Values estimated by a neural network for real and hypothetical materials (not calculations).

## ZnSbTe glass (atomic ratio Zn:Sb:Te = 17:27:56)
ML-r2SCAN+rVV10 results
remark: a learned potential made the glass
formation energy per atom: -0.1 eV/atom

## Sn–Ga–Zn–O glass (23.3 at.% Sn, 10.4 at.% Ga, 2.1 at.% Zn and 64.2 at.% O)
ML-r2SCAN+rVV10 results
remark: a learned potential made the glass
formation energy per atom: -1.8 eV/atom

## glassy CaCoB (atomic ratio Ca:Co:B = 38:31:31)
ML-DFT-r2SCAN results
remark: a learned potential made the glass
formation energy per atom: 0.0 eV/atom

## SiN:H glass (39 at.% Si, 40 at.% N and 21 at.% H, 2.530 g/cc)
ML-r2SCAN+rVV10 results
remark: a learned potential made the glass
formation energy per atom: -0.7 eV/atom

## amorphous Se78Zn22 oxide
ML-r2SCAN+rVV10 results
remark: a learned potential made the glass
formation energy per atom: -1.2 eV/atom

## SbSe glass (atomic ratio Sb:Se = 2:98)
ML-r2SCAN+rVV10 results
remark: a learned potential made the glass
formation energy per atom: 0.1 eV/atom

## SbTeSe glass (atomic ratio Sb:Te:Se = 26:39:35)
ML-r2SCAN+rVV10 results
remark: a learned potential made the glass
formation energy per atom: 0.0 eV/atom

## ZrBNH glass (atomic ratio Zr:B:N:H = 3:26:38:33, 1.893 g/cc)
ML-r2SCAN+rVV10 results
remark: a learned potential made the glass
formation energy per atom: -0.8 eV/atom

## Si–Mg–O glass (28.6 at.% Si, 7.1 at.% Mg and 64.3 at.% O)
ML-r2SCAN+rVV10 results
remark: a learned potential made the glass
formation energy per atom: -3.0 eV/atom

## Si–Ba–O–N glass (27.3 at.% Si, 16.1 at.% Ba, 28.3 at.% O and 28.3 at.% N)
ML-r2SCAN+rVV10 results
remark: a learned potential made the glass
formation energy per atom: -2.2 eV/atom

## Al–Si–Y–O–N glass (35.1 at.% Al, 5.2 at.% Si, 3 at.% Y, 34.5 at.% O and 22.1 at.% N)
ML-r2SCAN+rVV10 results
remark: a learned potential made the glass
formation energy per atom: -2.5 eV/atom

## amorphous Zr69W15B16
ML-DFT-r2SCAN results
remark: a learned potential made the glass
formation energy per atom: 0.0 eV/atom

## amorphous Al43B23Si23Zr11 oxynitride with 34% N
ML-r2SCAN+rVV10 results
remark: a learned potential made the glass
formation energy per atom: -2.4 eV/atom

## Ge–In–Zr–O glass (22.2 at.% Ge, 8 at.% In, 4.5 at.% Zr and 65.3 at.% O)
ML-r2SCAN+rVV10 results
remark: a learned potential made the glass
formation energy per atom: -2.0 eV/atom

## Si–Mg–Ti–O glass (27.5 at.% Si, 5.6 at.% Mg, 2.1 at.% Ti and 64.8 at.% O)
ML-r2SCAN+rVV10 results
remark: a learned potential made the glass
formation energy per atom: -3.0 eV/atom

## In–Hf–Y–Al–O–N glass (31.3 at.% In, 6.2 at.% Hf, 4 at.% Y, 2.6 at.% Al, 29.1 at.% O and 26.8 at.% N)
ML-r2SCAN+rVV10 results
remark: a learned potential made the glass
formation energy per atom: -1.5 eV/atom